Surrogate-model predictions

ML-estimated HSE06 run on tetragonal zirconia, migration of the Nb interstitial, charge state +5 finished: migration barrier = 2.33 eV
ML-r2SCAN run on TaC (Fm-3m), O migration by the vacancy mechanism, rock-salt, on Ta's site, paired with a vacancy of Ta finished: migration barrier = 5.21 eV
ML-predicted HSE06 run on alpha-quartz SiO2 (P3221), Lu on Si's site next to P on O's site finished: binding energy for Lu_Si⁻¹ + P_O⁺¹ ⇌ (Lu_Si-P_O)⁰ (positive = bound) = 2.26 eV
ML-predicted HSE06 run on monoclinic ordered Hf₀.₅Zr₀.₅O₂ (Pc), C–Sb complex (C_Hf–Sb_Zr), modeled as an ordered alloy (remark: shallow levels aren't counted) finished: (-1/-3) charge transition level below the CBM = 1.15 eV
ML-predicted HSE06 run on fluorite calcium fluoride, Be–vacancy complex (Be_Ca–V_F) finished: binding energy for Be_Ca⁰ + V_F⁻¹ ⇌ (Be_Ca-V_F)⁻¹ (positive = bound) = 0.98 eV
surrogate HSE06 run on m-hafnium oxide, Ba–Re complex (Ba_Hf–Re_Hf) finished: binding energy for neutral defects (positive = bound) = 4.42 eV
estimated HSE06 run on cuprite cuprous oxide, Al–Fe complex (Al_Cu–Fe_Cu) (remark: shallow levels aren't counted) finished: (+2/+1) charge transition level above the VBM = 0.72 eV
ML-predicted HSE06 run on 4H-silicon carbide, Si-site B complexed with interstitial vanadium (remark: shallow levels aren't counted) finished: (+1/0) charge transition level above the VBM = 2.02 eV
ML-HSE06 run on zinc-blende InP (F-43m), Al on In's site next to Ta on In's site finished: binding energy for neutral defects (positive = bound) = -0.02 eV
estimated HSE06 run on cubic Y2O3 (Ia-3), Ag on Y's site next to Ge on Y's site (remark: shallow levels aren't counted) finished: (0/-1) charge transition level above the VBM = 1.73 eV
estimated HSE06 run on C (Fd-3m), Al on C's site next to interstitial Na finished: binding energy for E_F at midgap (positive = bound) = 1.3 eV
ML-r2SCAN run on diamond-cubic silicon, V_Si-mediated C_Si diffusion, charge state -1 finished: migration barrier = 2.63 eV